Task: estimate the ML-r2SCAN+rVV10 result for PtTl2I4Se2 (space group C2/m).
Answer: hole mass 0.72 m_e

Q: What does ML-r2SCAN+rVV10 give for P4H8N4 (space group P2_1/c)?
A: The hole mass is 1.79 m_e.

Q: What does ML-r²SCAN give for EuNaGeO4 (space group R3)?
A: The hole mass is 11.1 m_e.

Task: estimate the ML-r²SCAN result for AlMg3SbO7 (space group I4mm).
Answer: hole mass 1.68 m_e

Q: What does ML-r2SCAN+rVV10 give for C38H28N2O8 (space group P-1)?
A: The hole mass is 8.7 m_e.

Task: estimate the ML-r2SCAN+U+rVV10 result for VCdRb2I6 (space group Fm-3m).
Answer: hole mass 1.84 m_e

Task: estimate the ML-r²SCAN result for NiTeOS (space group P-1).
Answer: hole mass 1.19 m_e

Q: What does ML-r2SCAN+U give for YNiSc3SrO8 (space group Pm)?
A: The hole mass is 3.8 m_e.

Q: What does ML-r2SCAN+rVV10 give for C14H14CdN2O5 (space group P-1)?
A: The hole mass is 10.0 m_e.

Task: estimate the ML-r2SCAN+U result for CdFeO4B (space group Pmc2_1).
Answer: hole mass 3.12 m_e

Task: estimate the ML-r2SCAN+rVV10 result for SrICl (space group Cmmm).
Answer: hole mass 1.45 m_e

Task: estimate the ML-r2SCAN, averaged at 300 K, over all directions result for Cu3F4Al7O18 (space group C2/m).
Answer: mean hole mass 4.5 mₑ

Task: estimate the ML-r²SCAN result for VAgCeO5 (space group C2/c).
Answer: hole mass 5.5 m_e

Q: What does ML-r2SCAN+U give for MgCoC2O6 (space group Cc)?
A: The hole mass is 9.9 m_e.

Q: What does ML-r²SCAN give for Li2CrTi2Se6 (space group Fmm2)?
A: The hole mass is 1.23 m_e.

Task: estimate the ML-r2SCAN+rVV10 result for ordered AsTe0.5S2.5 (space group Cmcm).
Answer: hole mass 0.43 m_e

Task: estimate the ML-r2SCAN+U result for Ti3P6Se7S14 (space group R-3).
Answer: hole mass 2.82 m_e

Q: What does ML-r2SCAN+rVV10 give for ordered Mg0.6Hg0.4S (space group I-4m2)?
A: The hole mass is 1.12 m_e.

Task: estimate the ML-r²SCAN result for Rb3La(BO3)2 (space group Pnnm).
Answer: hole mass 3.08 m_e

Q: What does ML-HSE06 with spin-orbit coupling where it matters, averaged at 300 K, over all directions give for ZnMg2P2 (space group P2_1/m)?
A: The mean hole mass in HSE06 is 0.49 mₑ.

Task: estimate the ML-r2SCAN+rVV10 result for ZrThS6 (space group Pm).
Answer: hole mass 1.27 m_e

Task: estimate the ML-r²SCAN result for ordered Mo0.75W0.25O3 (space group P-1).
Answer: hole mass 3.6 m_e

Q: What does ML-r2SCAN+U give for Ga2InCoO6 (space group C2/c)?
A: The hole mass is 4.9 m_e.

Task: estimate the ML-r2SCAN+rVV10 result for HIrO2 (space group Pna2_1).
Answer: hole mass 1.86 m_e